Neural-network predictions for materials that may not exist (not first-principles results).

Crystal & Space group & Theory & Electronic density of states at the Fermi level N(E$_{F}$) [per eV per atom] \\
\hline
Co$_{2}$Mo$_{6}$Si & No. 12 & ML-DFT-r2SCAN & 0.66 \\
Ca$_{10}$CdGa$_{4}$Si$_{2}$Pt$_{5}$ & No. 140 & ML-DFT-r2SCAN & 0.39 \\
SnGeO & No. 2 & ML-r2SCAN+rVV10 & 0.13 \\
Cu$_{2}$GeTe$_{3}$ (copper germanium telluride) & No. 9 & ML-r2SCAN+rVV10 & 0.07 \\
SrSc$_{5}$In$_{7}$ & No. 44 & ML-DFT-r2SCAN & 0.67 \\
Ba6ScZn2 & Immm & ML-DFT-r2SCAN & 0.9 \\
LaNdB4 & I4/mmm & ML-DFT-r2SCAN & 0.40 \\
Mg$_{3}$Mn$_{5}$Zn$_{3}$NiGe$_{5}$ & No. 8 & ML-DFT-r2SCAN & 0.30 \\
VTi$_{3}$Sb$_{2}$ & No. 107 & ML-DFT-r2SCAN & 0.61 \\
Mg$_{2}$CuSn & No. 11 & ML-DFT-r2SCAN & 0.28 \\
Ca3Ni2Sb3 & Cmcm & ML-DFT-r2SCAN & 0.36 \\
Y$_{8}$CuIn$_{2}$ & No. 35 & ML-DFT-r2SCAN & 0.8 \\